Task: estimate the ML-HSE result for orthorhombic YCuNiS4 (Pmm2, No. 25).
Answer: predicted band gap 0.06 eV

Task: estimate the ML-r²SCAN result for Hf2N2Po (P-4m2).
Answer: bulk modulus 102 GPa

Task: estimate the ML-RPBE result for the hexagonal ScRhGa(10-11) surface (P-62m, No. 189).
Answer: adsorption energy of O by RPBE -1.55 eV

Q: What does ML-r2SCAN+rVV10 give for the rhombohedral FrAuH2(10-17) surface (R-3m, No. 166)?
A: The surface energy is 0.24 J/m2.

Task: estimate the ML-r²SCAN result for tetragonal V8Ru (I4/mmm, No. 139).
Answer: shear modulus 44.5 GPa

Task: estimate the ML-HSE result for orthorhombic RbBi3Se5 (Pnma, No. 62).
Answer: predicted band gap 1.55 eV

Task: estimate the ML-r2SCAN with HSE06 band edges result for interstitial La in LaNaO2 (R-3m) (in the growth that favours it most) (remark: further charges may be stable).
Answer: formation energy with Fermi level in mid gap 0.99 eV

Task: estimate the ML-r2SCAN+rVV10 with HSE06 band edges result for Pm-3m PdCu3(110) on Pnma SrTa2O6(101) (remark: this method failed a lab check).
Answer: electron barrier 1.19 eV

Task: estimate the ML-r2SCAN+rVV10 result for Mg(0001) on Ga2O3(100) (β-gallia structure) (remark: this method failed a lab check).
Answer: work of separation 0.90 J/m²

Q: What does an ML model of a learned potential give for amorphous Al29Si28Sc27Ti16 oxide?
A: The density is 3.07 g/cm³.

Task: estimate the ML-r²SCAN result for triclinic NaLi3Ag2P2 (P-1, No. 2) (remark: without LO-TO splitting).
Answer: highest zone-center phonon 390 cm-1

Task: estimate the ML-r²SCAN result for a neutral N vacancy in Ti2MoN4 (Pnma) (N-rich).
Answer: formation energy 1.37 eV